Estimated by a model fitted to DFT

β-Ga2O3, Na substituting for Ga paired with Zn substituting for Ga / ML-estimated HSE06 (remark: shallow levels aren't counted) / E_C − ε(0/-1): 2.92 eV
hexagonal GaN, Zr at a Ga site beside O at a N site / ML-estimated HSE06 / complex binding energy for total charge 0: -0.15 eV